- tetragonal V5Mo4Pd (P4/mmm): ML-r²SCAN lowest plasmon energy 10.9 eV
- Ca3Ni4Si2 (C2/m): ML-r²SCAN lowest plasmon energy 13.2 eV